{"compound": "junction between β-AlxIn1−xGaO3 (x = 0.5) and β-Al0.25In0.5Ga1.25O3 on β-Ga2O3(010)", "method": "an ML model of a dielectric-dependent hybrid + SOC", "remark": "this method failed a lab check", "electron barrier from β-Al0.5In0.5GaO3 into β-Al0.25In0.5Ga1.25O3 [eV]": -0.19}
{"compound": "junction between BaHfxTi1−xO3 (x = 0.75) and SrSnO3 on BaZr0.5Sn0.5O3(001)", "method": "an ML model of a dielectric-dependent hybrid + SOC", "remark": "this method failed a lab check", "electron barrier from BaHf0.75Ti0.25O3 into SrSnO3 [eV]": -0.94}
{"compound": "junction between β-Al0.5In0.25Ga1.25O3 and β-AlInxGa1−xO3 (x = 0.5) on β-In0.25Ga1.75O3(010)", "method": "an ML model of a dielectric-dependent hybrid + SOC", "remark": "this method failed a lab check", "electron barrier from β-Al0.5In0.25Ga1.25O3 into β-AlIn0.5Ga0.5O3 [eV]": -0.13}
{"compound": "junction between β-(AlxGa1−x)2O3 (x = 0.375) and β-Al1.25In0.25Ga0.5O3 on β-In0.25Ga1.75O3(010)", "method": "an ML model of a dielectric-dependent hybrid + SOC", "remark": "this method failed a lab check", "electron barrier from β-Al0.75Ga1.25O3 into β-Al1.25In0.25Ga0.5O3 [eV]": 0.01}
{"compound": "junction between β-(AlxGa1−x)2O3 (x = 0.125) and β-AlxIn1−xGaO3 (x = 0.5) on β-Ga2O3(−201)", "method": "an ML model of a dielectric-dependent hybrid + SOC", "remark": "this method failed a lab check", "electron barrier from β-Al0.25Ga1.75O3 into β-Al0.5In0.5GaO3 [eV]": -0.07}
{"compound": "junction between β-(AlxGa1−x)2O3 (x = 0.25) and β-Al1.25In0.5Ga0.25O3 on β-Ga2O3(001)", "method": "an ML model of a dielectric-dependent hybrid + SOC", "remark": "this method failed a lab check", "electron barrier from β-Al0.5Ga1.5O3 into β-Al1.25In0.5Ga0.25O3 [eV]": 0.07}
{"compound": "junction between BaxCa1−xSnO3 (x = 0.5) and LaAlxSc1−xO3 (x = 0.5) on Ba0.5Pb0.5ZrO3(001)", "method": "an ML model of a dielectric-dependent hybrid + SOC", "remark": "this method failed a lab check", "electron barrier from Ba0.5Ca0.5SnO3 into LaAl0.5Sc0.5O3 [eV]": 3.02}
{"compound": "junction between BaZrO3 and PbSnO3 on GdScO3(001)", "method": "an ML model of a dielectric-dependent hybrid + SOC", "remark": "this method failed a lab check", "electron barrier from BaZrO3 into PbSnO3 [eV]": -1.27}
{"compound": "junction between BaHfxTi1−xO3 (x = 0.5) and LaAlxY1−xO3 (x = 0.5) on BiScO3(001)", "method": "an ML model of a dielectric-dependent hybrid + SOC", "remark": "this method failed a lab check", "electron barrier from BaHf0.5Ti0.5O3 into LaAl0.5Y0.5O3 [eV]": 2.45}
{"compound": "junction between CaHfO3 and SrSnO3 on BaHf0.25Ti0.75O3(001)", "method": "an ML model of a dielectric-dependent hybrid + SOC", "remark": "this method failed a lab check", "electron barrier from CaHfO3 into SrSnO3 [eV]": -2.65}
{"compound": "junction between β-Al0.25In0.25Ga1.5O3 and β-(InxGa1−x)2O3 (x = 0.125) on β-AlGaO3(010)", "method": "an ML model of a dielectric-dependent hybrid + SOC", "remark": "this method failed a lab check", "electron barrier from β-Al0.25In0.25Ga1.5O3 into β-In0.25Ga1.75O3 [eV]": -0.24}
{"compound": "junction between KTaO3 and PbZrxGe1−xO3 (x = 0.25) on KTaO3(001)", "method": "an ML model of a dielectric-dependent hybrid + SOC", "remark": "this method failed a lab check", "electron barrier from KTaO3 into PbZr0.25Ge0.75O3 [eV]": 0.15}
{"compound": "K0.5Ag0.5NbO3/YSc0.5Lu0.5O3 on La0.5Y0.5ScO3(001)", "method": "an ML model of a dielectric-dependent hybrid + SOC", "remark": "this method failed a lab check", "electron barrier from K0.5Ag0.5NbO3 into YSc0.5Lu0.5O3 [eV]": 3.81}
{"compound": "junction between LaAlxSc1−xO3 (x = 0.25) and SrxPb1−xZrO3 (x = 0.5) on PrScO3(001)", "method": "an ML model of a dielectric-dependent hybrid + SOC", "remark": "this method failed a lab check", "electron barrier from LaAl0.25Sc0.75O3 into Sr0.5Pb0.5ZrO3 [eV]": -1.32}
{"compound": "junction between CaHfO3 and PbSnO3 on K0.5Na0.5NbO3(001)", "method": "an ML model of a dielectric-dependent hybrid + SOC", "remark": "this method failed a lab check", "electron barrier from CaHfO3 into PbSnO3 [eV]": -2.68}
{"compound": "junction between PbTiO3 and LaAlxSc1−xO3 (x = 0.25) on LaScO3(001)", "method": "an ML model of a dielectric-dependent hybrid + SOC", "remark": "this method failed a lab check", "electron barrier from PbTiO3 into LaAl0.25Sc0.75O3 [eV]": 2.85}
{"compound": "junction between β-Al0.25In0.5Ga1.25O3 and β-AlInxGa1−xO3 (x = 0.25) on β-Al0.5In0.25Ga1.25O3(010)", "method": "an ML model of a dielectric-dependent hybrid + SOC", "remark": "this method failed a lab check", "electron barrier from β-Al0.25In0.5Ga1.25O3 into β-AlIn0.25Ga0.75O3 [eV]": 0.90}
{"compound": "junction between K0.5Ag0.5Ta0.5Nb0.5O3 and SrxPb1−xHfO3 (x = 0.5) on La0.5Bi0.5Ga0.25Sc0.75O3(001)", "method": "an ML model of a dielectric-dependent hybrid + SOC", "remark": "this method failed a lab check", "electron barrier from K0.5Ag0.5Ta0.5Nb0.5O3 into Sr0.5Pb0.5HfO3 [eV]": 1.62}
{"compound": "junction between PbSnO3 and LaScO3 on PrScO3(001)", "method": "an ML model of a dielectric-dependent hybrid + SOC", "remark": "this method failed a lab check", "electron barrier from PbSnO3 into LaScO3 [eV]": 2.56}
{"compound": "junction between LaInO3 and PbSnO3 on SrHfO3(001)", "method": "an ML model of a dielectric-dependent hybrid + SOC", "remark": "this method failed a lab check", "electron barrier from LaInO3 into PbSnO3 [eV]": -1.43}
{"compound": "junction between β-(AlxGa1−x)2O3 (x = 0.125) and β-Al0.75In0.5Ga0.75O3 on β-Al0.75In0.5Ga0.75O3(−201)", "method": "an ML model of a dielectric-dependent hybrid + SOC", "remark": "this method failed a lab check", "electron barrier from β-Al0.25Ga1.75O3 into β-Al0.75In0.5Ga0.75O3 [eV]": 0.19}
{"compound": "junction between AgTaO3 and SrHfO3 on Ba0.5Pb0.5SnO3(001)", "method": "an ML model of a dielectric-dependent hybrid + SOC", "remark": "this method failed a lab check", "electron barrier from AgTaO3 into SrHfO3 [eV]": 2.24}
{"compound": "junction between β-AlInxGa1−xO3 (x = 0.5) and β-(AlxGa1−x)2O3 (x = 0.375) on β-Al2O3(−201)", "method": "an ML model of a dielectric-dependent hybrid + SOC", "remark": "this method failed a lab check", "electron barrier from β-AlIn0.5Ga0.5O3 into β-Al0.75Ga1.25O3 [eV]": 0.50}
{"compound": "junction between β-Al0.25In0.25Ga1.5O3 and β-(AlxGa1−x)2O3 (x = 0.625) on β-Ga2O3(−201)", "method": "an ML model of a dielectric-dependent hybrid + SOC", "remark": "this method failed a lab check", "electron barrier from β-Al0.25In0.25Ga1.5O3 into β-Al1.25Ga0.75O3 [eV]": 0.90}
{"compound": "BaTiO3/LaScO3 on BiScO3(001)", "method": "an ML model of a dielectric-dependent hybrid + SOC", "remark": "this method failed a lab check", "electron barrier from BaTiO3 into LaScO3 [eV]": 2.74}
{"compound": "junction between KSbxP1−xO3 (x = 0.5) and BiLaO3 on SrTiO3(001)", "method": "an ML model of a dielectric-dependent hybrid + SOC", "remark": "this method failed a lab check", "electron barrier from KSb0.5P0.5O3 into BiLaO3 [eV]": 2.41}
{"compound": "junction between β-(InxGa1−x)2O3 (x = 0.125) and β-(AlxIn1−x)2O3 (x = 0.75) on β-Al0.25In0.5Ga1.25O3(−201)", "method": "an ML model of a dielectric-dependent hybrid + SOC", "remark": "this method failed a lab check", "electron barrier from β-In0.25Ga1.75O3 into β-Al1.5In0.5O3 [eV]": 1.04}
{"compound": "LuInO3/Ba0.5Ca0.5Hf0.25Sn0.75O3 on BaTiO3(001)", "method": "an ML model of a dielectric-dependent hybrid + SOC", "remark": "this method failed a lab check", "electron barrier from LuInO3 into Ba0.5Ca0.5Hf0.25Sn0.75O3 [eV]": -0.28}
{"compound": "junction between Ca0.5Pb0.5Zr0.5Ge0.5O3 and KTaxNb1−xO3 (x = 0.75) on KTa0.75Nb0.25O3(001)", "method": "an ML model of a dielectric-dependent hybrid + SOC", "remark": "this method failed a lab check", "electron barrier from Ca0.5Pb0.5Zr0.5Ge0.5O3 into KTa0.75Nb0.25O3 [eV]": -2.02}
{"compound": "junction between β-AlxIn1−xGaO3 (x = 0.5) and β-Ga2O3 on β-Al0.25Ga1.75O3(010)", "method": "an ML model of a dielectric-dependent hybrid + SOC", "remark": "this method failed a lab check", "electron barrier from β-Al0.5In0.5GaO3 into β-Ga2O3 [eV]": 0.14}
{"compound": "β-Al1.5Ga0.5O3/β-Al0.75In0.25GaO3 on β-Ga2O3(010)", "method": "an ML model of a dielectric-dependent hybrid + SOC", "remark": "this method failed a lab check", "electron barrier from β-Al1.5Ga0.5O3 into β-Al0.75In0.25GaO3 [eV]": -0.95}
{"compound": "junction between Ca0.5Pb0.5Zr0.5Hf0.5O3 and NaNbO3 on SrTiO3(001)", "method": "an ML model of a dielectric-dependent hybrid + SOC", "remark": "this method failed a lab check", "electron barrier from Ca0.5Pb0.5Zr0.5Hf0.5O3 into NaNbO3 [eV]": -2.17}